Estimates, from a fitted model

Table. ML-estimated volume per atom [Å³].
LiRhSi4: 14.43
Ba4I2Si3: 35.3
Cr2K3O12V3: 14.25
K2ScHf2O6F: 14.34
LiS2W: 15.20
F9In2PbTl: 15.11
ErEuH5O7Rh: 9.47
AgNiC2N4HS2: 15.48
CuIr6V: 13.82
GaNNd3: 23.7
Co3Se2: 15.01
Mn3PbH6O10: 9.24
Rb2AsAgS4: 28.6
ClIn4NbO10Pt2: 13.46
CsYbSiS4: 26.3
tetragonal Ge2H6S (P4_32_12): 14.69
AgO6PW: 12.73
B10K2Li2O17: 10.79
Cs2Si3Te8Zn: 36.1
AgBi2ClTe3: 30.1
F7Ir2O3: 14.13
C4H2OS: 12.32
Cd2O6TaYb: 12.77
tetragonal LaNbSi (P4/nmm): 22.8